A fitted model's guesses for possibly hypothetical materials (not calculations)

Ca3 In2 O16 P4 [P2_1/c] | ML-DFT-r2SCAN | CBM effective mass: 0.56 mₑ
ScInMo2O8 (scandium indium molybdenum oxide) [P-3m1] | ML-r2SCAN+U | CBM effective mass: 1.58 mₑ